Rough figures, taken from calculations and perturbed at random

- ordered Hf<sub>0.5</sub>Zr<sub>0.5</sub>O<sub>2</sub> (space group Pc, monoclinic), Y–Ti defect pair (Y<sub>Zr</sub>–Ti<sub>Hf</sub>), chemically ordered alloy: approximate HSE06 trap level E<sub>t</sub> − E<sub>v</sub> (3-/2-) 5.1 eV
- monoclinic HfO<sub>2</sub> (space group P2<sub>1</sub>/c, monoclinic), Si–Sc defect pair (Si<sub>Hf</sub>–Sc<sub>Hf</sub>): approximate HSE06 (remark: the host may rearrange around Sc_Hf–Si_Hf(+1)) trap level E<sub>t</sub> − E<sub>v</sub> (0/+) 0.87 eV
- wurtzite AlN, Ge–Ca defect pair (Ge<sub>Al</sub>–Ca<sub>Al</sub>): approximate HSE06 trap level E<sub>t</sub> − E<sub>v</sub> (0/+) 0.62 eV